Estimates for ideal, clean interfaces

trirutile ZnSb2O6 (100) on an anti-Ruddlesden-Popper Ca4P2O (001) substrate was studied in surrogate r2SCAN+rVV10, where its work of separation (WoS) equals 1.78 J m-2.
Within surrogate r2SCAN+rVV10, In (101) on LaScO3 (001) (orthorhombic perovskite type) (remark: this method failed a lab check: a work of adhesion's change between two substrates) is found to have an interfacial cleavage energy of 0.75 J m-2.
hcp Er (10-11) on a C15 PrMg2 (110) substrate was studied in surrogate r2SCAN+rVV10, where its work of separation (WoS) equals 2.1 J m-2.
Within surrogate r2SCAN+rVV10, hexagonal Nb3S4 (10-10) on a trigonal SnSe2 (0001) substrate (remark: this method failed a lab check: work of separation) is found to have a work of separation (WoS) of 1.23 J m-2.
Sr(001) on BiOCl(001) (matlockite structure) was studied in surrogate r2SCAN+rVV10 (remark: this method failed a lab check: a work of adhesion's change between two substrates), where its interfacial cleavage energy equals 0.82 J m-2.
cubic LaZn (110) on a tetragonal FePt (101) substrate was studied in surrogate r2SCAN+rVV10, where its work of separation (WoS) equals 3.14 J m-2.
Within surrogate r2SCAN+rVV10, C15 LuIr2 (100) on a tetragonal Si3Ge (110) [diamond structure (100)] substrate (remark: this method failed a lab check: work of separation) is found to have a work of separation (WoS) of 4.72 J m-2.
Within surrogate r2SCAN+rVV10, hexagonal Hf5Ge3 (0001) on a tetragonal Ti4O5 (101) substrate is found to have a work of separation (WoS) of 3.38 J m-2.